# Estimates from a network trained on simulations for materials that may not exist

ML-r2SCAN with HSE06's shift gives non-crystalline (Nb2O5)0.374(HfO2)0.446(Ta2O5)0.065(TiO2)0.115 (remark: a learned potential made the glass; this method failed a lab check) a predicted Tauc bandgap E_g of 4.3 eV.
ML-r2SCAN with HSE06's shift gives non-crystalline Ta51In24Ag4Se21 (remark: a learned potential made the glass; this method failed a lab check) a predicted Tauc bandgap E_g of 2.0 eV.
ML-r2SCAN with HSE06's shift predicts that non-crystalline As21Sb47Te32 (remark: a learned potential made the glass; this method failed a lab check) has a predicted Tauc bandgap E_g of 0.4 eV.
ML-r2SCAN with HSE06's shift predicts that non-crystalline (La2O3)0.397(Al2O3)0.256(HfO2)0.347 (remark: a learned potential made the glass; this method failed a lab check) has a predicted Tauc bandgap E_g of 5.6 eV.
ML-r2SCAN with HSE06's shift gives non-crystalline (TiO2)0.86(WO3)0.14 (remark: a learned potential made the glass; this method failed a lab check) a predicted Tauc bandgap E_g of 3.9 eV.
ML-r2SCAN with HSE06's shift gives non-crystalline (La2O3)0.82(Al2O3)0.18 (remark: a learned potential made the glass; this method failed a lab check) a predicted Tauc bandgap E_g of 5.1 eV.
ML-r2SCAN with HSE06's shift predicts that amorphous Si51Ti30B19 oxynitride with 27% N (remark: a learned potential made the glass; this method failed a lab check) has a predicted Tauc bandgap E_g of 3.7 eV.
ML-r2SCAN with HSE06's shift gives non-crystalline (ZrO2)0.837(Y2O3)0.163 (remark: a learned potential made the glass; this method failed a lab check) a predicted Tauc bandgap E_g of 5.2 eV.
ML-r2SCAN with HSE06's shift predicts that non-crystalline (WO3)0.67(HfO2)0.249(Ga2O3)0.081 (remark: a learned potential made the glass; this method failed a lab check) has a predicted Tauc bandgap E_g of 4.2 eV.
ML-r2SCAN with HSE06's shift gives non-crystalline Si0.53Ba0.3B0.17O0.677N0.625 (remark: a learned potential made the glass; this method failed a lab check) a predicted Tauc bandgap E_g of 4.5 eV.
ML-r2SCAN with HSE06's shift gives amorphous B61Cu33Zr6 oxide (remark: a learned potential made the glass; this method failed a lab check) a predicted Tauc bandgap E_g of 4.5 eV.
ML-r2SCAN with HSE06's shift gives non-crystalline (SiO2)0.43(ZrO2)0.35(HfO2)0.22 (remark: a learned potential made the glass; this method failed a lab check) a predicted Tauc bandgap E_g of 5.6 eV.
ML-r2SCAN with HSE06's shift predicts that amorphous Hf83Zr9Ta8 oxide (remark: a learned potential made the glass; this method failed a lab check) has a predicted Tauc bandgap E_g of 5.1 eV.
ML-r2SCAN with HSE06's shift predicts that non-crystalline Si0.85Zr0.15O1.505N0.33 (remark: a learned potential made the glass; this method failed a lab check) has a predicted Tauc bandgap E_g of 4.6 eV.
ML-r2SCAN with HSE06's shift predicts that non-crystalline (ZrO2)0.46(SiO2)0.27(HfO2)0.27 (remark: a learned potential made the glass; this method failed a lab check) has a predicted Tauc bandgap E_g of 5.4 eV.
ML-r2SCAN with HSE06's shift gives non-crystalline (La2O3)0.77(Al2O3)0.23 (remark: a learned potential made the glass; this method failed a lab check) a predicted Tauc bandgap E_g of 5.2 eV.